Predictions of a model fitted to DFT

We ran ML-r2SCAN on Sb-doped Rh at 400 K and found that its free energy of grain boundary segregation is -0.72 eV.
We ran ML-r2SCAN on Sc10Ag3Bi3Te10 (No. 166) and found that its ΔE_f is -1.05 eV/atom.